# Properties predicted by machine learning for possibly hypothetical materials (not first-principles results)

When a Co₂FeAl (110)/TlF (100) Schottky contact is calculated with ML-r²SCAN+rVV10 with HSE06 band edges (remark: this method failed a lab check), the electron barrier is 1.08 eV.
When a MgAg (110)/La₂O₂Te (103) Schottky contact is calculated with ML-r²SCAN+rVV10 with HSE06 band edges (remark: this method failed a lab check), the electron barrier is 1.17 eV.
We ran ML-r²SCAN+rVV10 with HSE06 band edges on an InTe (100)/BaMg₂As₂ (0001) Schottky contact (remark: this method failed a lab check) and found that its electron barrier is 1.00 eV.
When Pmmn Cu3Al(100) on P63mc BeO(10-10) is calculated with ML-r²SCAN+rVV10 with HSE06 band edges (remark: this method failed a lab check), the electron barrier is 5.09 eV.
We ran ML-r²SCAN+rVV10 with HSE06 band edges on a Ni₃S₂ (011̄2)/ferroelectric orthorhombic HfO₂ (110) Schottky contact (remark: this method failed a lab check) and found that its electron barrier is 2.61 eV.
When a V₃Sb (100)/BaPdS₂ (110) Schottky contact is calculated with ML-r²SCAN+rVV10 with HSE06 band edges (remark: this method failed a lab check), the electron barrier is 0.08 eV.
When Pm-3m PrCd(100) on P63mc AlN(11-20) is calculated with ML-r²SCAN+rVV10 with HSE06 band edges (remark: this method failed a lab check; 4f levels left out), the electron barrier is 2.63 eV.
We ran ML-r²SCAN+rVV10 with HSE06 band edges on Im-3m W(100) on R3m MoS2(0001) (remark: this method failed a lab check) and found that its electron barrier is 0.64 eV.
When P3112 V6C5(10-12) on P-31m BaSb2O6(10-11) is calculated with ML-r²SCAN+rVV10 with HSE06 band edges (remark: this method failed a lab check), the electron barrier is 0.67 eV.
We ran ML-r²SCAN+rVV10 with HSE06 band edges on a ZrTe (101̄1)/Y₆WO₁₂ (112̄0) Schottky contact (remark: this method failed a lab check) and found that its electron barrier is 0.34 eV.
When a NiAs (101̄1)/cubic C (110) Schottky contact is calculated with ML-r²SCAN+rVV10 with HSE06 band edges (remark: this method failed a lab check), the electron barrier is 4.17 eV.
We ran ML-r²SCAN+rVV10 with HSE06 band edges on a NbRh₃ (110)/CaGe₂O₅ (100) Schottky contact (remark: this method failed a lab check) and found that its electron barrier is 1.10 eV.
When a Nb₃Te (110)/MgB₄ (100) Schottky contact is calculated with ML-r²SCAN+rVV10 with HSE06 band edges (remark: this method failed a lab check), the electron barrier is 0.89 eV.
We ran ML-r²SCAN+rVV10 with HSE06 band edges on C2/m Ni3Sn4(001) on I4/mmm Sr2TiO4(001) (remark: this method failed a lab check) and found that its electron barrier is 0.35 eV.
When a NiAl (110)/CaF₂ (111) Schottky contact is calculated with ML-r²SCAN+rVV10 with HSE06 band edges (remark: this method failed a lab check), the electron barrier is 3.17 eV.
We ran ML-r²SCAN+rVV10 with HSE06 band edges on a Cu (100)/CuCl (110) Schottky contact (remark: this method failed a lab check) and found that its electron barrier is 1.33 eV.
We ran ML-r²SCAN+rVV10 with HSE06 band edges on a Hf (0001)/SrO (100) Schottky contact, lattice match 2 (remark: this method failed a lab check) and found that its electron barrier is 0.44 eV.
When P63/mmc Re(10-10) on R-3c InF3(10-14) is calculated with ML-r²SCAN+rVV10 with HSE06 band edges (remark: this method failed a lab check), the electron barrier is 1.24 eV.
We ran ML-r²SCAN+rVV10 with HSE06 band edges on a TaSi₂ (101̄0)/InGaAs₂ (112) [zincblende (110)] Schottky contact (remark: this method failed a lab check) and found that its electron barrier is 0.14 eV.
When a MnAl (101)/Ba₄As₂O (110) Schottky contact is calculated with ML-r²SCAN+rVV10 with HSE06 band edges (remark: this method failed a lab check), the electron barrier is 0.87 eV.
When an Ir (111)/LiOH (001) Schottky contact is calculated with ML-r²SCAN+rVV10 with HSE06 band edges (remark: this method failed a lab check), the electron barrier is 4.15 eV.
When a Hf₃Si₂ (111)/Li₂Te (110) Schottky contact is calculated with ML-r²SCAN+rVV10 with HSE06 band edges (remark: this method failed a lab check), the electron barrier is 0.86 eV.
When a NbIr (110)/LaGaO₃ (001) Schottky contact is calculated with ML-r²SCAN+rVV10 with HSE06 band edges (remark: this method failed a lab check), the electron barrier is 1.81 eV.
We ran ML-r²SCAN+rVV10 with HSE06 band edges on P63mc MoN(10-10) on C2/c Bi2Se3O10(110) (remark: this method failed a lab check) and found that its electron barrier is 1.22 eV.
When a V₂AlC (101̄0)/AlGa₃N₄ (010) [wurtzite (11-20)] Schottky contact is calculated with ML-r²SCAN+rVV10 with HSE06 band edges (remark: this method failed a lab check), the electron barrier is 1.18 eV.
We ran ML-r²SCAN+rVV10 with HSE06 band edges on a NiS (101̄1)/CsN₃ (110) Schottky contact (remark: this method failed a lab check) and found that its electron barrier is 4.50 eV.
We ran ML-r²SCAN+rVV10 with HSE06 band edges on a Na (110)/PbSe (100) Schottky contact (remark: this method failed a lab check) and found that its electron barrier is -0.62 eV.
When a Pt₂B (0001)/Fe₂O₃ (011̄2) Schottky contact is calculated with ML-r²SCAN+rVV10 with HSE06 band edges (remark: this method failed a lab check), the electron barrier is 1.36 eV.
We ran ML-r²SCAN+rVV10 with HSE06 band edges on an In (101)/InSe (0001) [P6̄m2] Schottky contact (remark: this method failed a lab check) and found that its electron barrier is -0.28 eV.
We ran ML-r²SCAN+rVV10 with HSE06 band edges on a Mo (110)/CaF₂ (111) Schottky contact (remark: this method failed a lab check) and found that its electron barrier is 3.10 eV.
We ran ML-r²SCAN+rVV10 with HSE06 band edges on P4/nmm HfSiS(001) on F-43m BN(110), fit 2 (remark: this method failed a lab check) and found that its electron barrier is 2.50 eV.
We ran ML-r²SCAN+rVV10 with HSE06 band edges on Fm-3m Al(100) on P21/c La2SiO5(10-1) (remark: this method failed a lab check) and found that its electron barrier is 2.10 eV.